Approximate values from a learned model for real and hypothetical materials.

We ran ML-HSE06 on H22C20N2Cl2O5 (space group Cmcm) and found that its estimated band-gap energy is 3.59 eV.

We ran ML-HSE06 on CaAl2Cl8 (space group C2/c) and found that its estimated band-gap energy is 6.84 eV.

We ran ML-HSE06 on CsPuC2Ca7 (space group P21/c) and found that its estimated band-gap energy is 0.00 eV.

When CsCaBrCl2 (space group P4/mbm) is calculated with ML-HSE06, the estimated band-gap energy is 6.25 eV.

We ran ML-HSE06 on KSrY4VO10 (space group P-1) and found that its estimated band-gap energy is 3.65 eV.

We ran ML-GW (G₀W₀@r2SCAN) on KAlF4 (potassium aluminum tetrafluoride) (space group P4/mbm) and found that its estimated band-gap energy is 11.26 eV.

When Al2CSb (space group I-42d) is calculated with ML-HSE06 with spin-orbit coupling, the estimated band-gap energy is 0.00 eV.

We ran ML-HSE06 on potassium neptunium selenide (KNpSe3) (space group Pm-3m) and found that its estimated band-gap energy is 0.00 eV.

We ran ML-HSE06 on Na3K(SeO3)2 (space group P-3m1) and found that its estimated band-gap energy is 5.61 eV.

We ran ML-HSE06 on ScTlFeBi2Te9 (space group P4/nbm) and found that its estimated band-gap energy is 0.16 eV.

When Tl5In14Pb10Cl26 (space group P4) is calculated with ML-HSE06, the estimated band-gap energy is 0.26 eV.

When indium yttrium iridium oxide (InYIrO6) (space group R3) is calculated with ML-HSE06, the estimated band-gap energy is 1.81 eV.